Surrogate-model predictions

At the ML-r²SCAN+rVV10 level, P6/mmm TaB2(10-12) on I-4 Ni3P(100) shows a separation work of 4.26 J/m^2. At the ML-r²SCAN+rVV10 level, WC(10-10)/Bi12SiO20(110) (remark: this method failed a lab check: work of separation) shows a separation work of 0.61 J/m^2. At the ML-r²SCAN+rVV10 level, P63/mmc Cd(10-11) on Fd-3m YIr2(110) shows a separation work of 3.01 J/m^2. At the ML-r²SCAN+rVV10 level, Nb3Sn(100)/SrZnF4(001) (remark: this method failed a lab check: work of separation) shows a separation work of 1.31 J/m^2. At the ML-r²SCAN+rVV10 level, La4Ti3O12(10-14)/LiOH(001) shows a separation work of 0.64 J/m^2. At the ML-r²SCAN+rVV10 level, Nb(110) on a Ta3N5(110) substrate (remark: this method failed its lab check) shows an ideal work of separation (W_sep) of 2.96 J/m^2. At the ML-r²SCAN+rVV10 level, Mn3Ga(001)/tetragonal YSi2(101) shows a separation work of 2.97 J/m^2. At the ML-r²SCAN+rVV10 level, Im-3m Ta(110) on Im-3m Cr(100) shows a separation work of 3.55 J/m^2.